SrPtS3 [P21/c], (112) surface / ML-r²SCAN / ionization potential 5.15 eV
(001) MgHg2BeSe4 surface [I-42m] / ML-r²SCAN / ionization potential 5.79 eV
(100) BaLaTlO4 surface [Pca2_1] / ML-r²SCAN / ionization potential 4.29 eV
CsIn3S5 [P2/m], (101) surface / ML-r²SCAN / ionization potential 4.80 eV
(010) KReO4 surface [Pbcn] / ML-r²SCAN+rVV10 / ionization potential 7.83 eV
(100) C6H5AgN2O2S surface [P2_12_12_1] / ML-r²SCAN / ionization potential 5.16 eV
(001) Na4Ti5O12 surface [C2/c] / ML-r²SCAN / ionization potential 5.95 eV
KCa4(BO3)3 [Ama2], (110) surface / ML-r²SCAN / ionization potential 4.83 eV
(40-1) Na3LiNp2S6 surface [C2/m] / ML-r²SCAN / ionization potential 4.57 eV
(11-20) Ca3Sb2 surface [R-3c] / ML-r²SCAN / ionization potential 3.67 eV
(11-20) Y2FeMoO6 surface [R3] / ML-r²SCAN+U+rVV10 / ionization potential 4.64 eV
(100) FeAsF6 surface [C2/m] / ML-r²SCAN / ionization potential 7.26 eV
(001) Ca2HfS4 surface [C2/m] / ML-r²SCAN+rVV10 / ionization potential 5.88 eV
(0001) Cs3YP2O8 surface [P-3m1] / ML-r²SCAN / ionization potential 4.89 eV
(100) B2Ge2O7 surface [Immm] / ML-r²SCAN / ionization potential 8.03 eV
(110) Li2BeGeO4 surface [Pc] / ML-r²SCAN+rVV10 / ionization potential 6.47 eV
(001) CsRbRu2O8 surface [C2/m] / ML-r²SCAN / ionization potential 4.31 eV
Ga24Ti5O46(OsO2) [P2/m], (11-3) surface / ML-r²SCAN / ionization potential 5.52 eV
(100) Ca3CoO2(O2)2 surface [P2_1/c] / ML-r²SCAN+U / ionization potential 5.41 eV
(001) CaSiO3 surface [P-1] / ML-r²SCAN / ionization potential 6.34 eV
matteuccite (NaHSO4·H2O), (010) surface / ML-r²SCAN+rVV10 / ionization potential 7.49 eV
(100) ZrTi5O12 surface [Cmmm] / ML-r²SCAN / ionization potential 7.56 eV
(010) Ca4Ti5SiO16 surface [Cm] / ML-r²SCAN / ionization potential 6.42 eV
Cs4GaAgBi4 [Pnma], (010) surface / ML-r²SCAN / ionization potential 2.54 eV